Within ML-HSE06 + spin-orbit coupling, the InAlP (In fraction 0.5625)–In₀.₁₂₅Al₀.₈₇₅P₀.₈₁₂₅Sb₀.₁₈₇₅ heterointerface on a (001) GaAs substrate (remark: this method failed a lab check) is found to have a barrier height for electrons going from the first layer to the second layer of -0.25 eV.
Within ML-HSE06 + spin-orbit coupling, In0.375Al0.625As0.875Sb0.125/InAs0.6875Sb0.3125 on InAs(110) (remark: this method failed a lab check) is found to have a barrier height for electrons going from the first layer to the second layer of -0.42 eV.